Values estimated by a neural network for possibly hypothetical materials (not calculations)

compound & symmetry & functional & remark & highest-frequency Γ mode without LO–TO splitting [cm-1] \\
\hline
Cd2SiTeSe5O2 & R-3, No. 148 & ML-PBE0 & without LO-TO splitting & 1085 \\
YFeO3 & R3c, No. 161 & ML-r2SCAN+U & without LO-TO splitting & 669 \\